Machine-learning estimates, not calculations

tetragonal SnO, complex of substitutional In on the Sn sublattice and a Na_Sn substitution by ML-HSE06 (remark: shallow levels aren't counted) -> transition level above valence band (0/-1) 0.11 eV